compound & symmetry & case & functional & enthalpy of dissolution of the solute from its elemental form [eV] \\
\hline
Mg & No. 139 & dilute Ge impurity & ML-DFT (r2SCAN) & -0.3 \\
Ag & No. 225 & dilute Co impurity & ML-DFT (r2SCAN) & 1.2 \\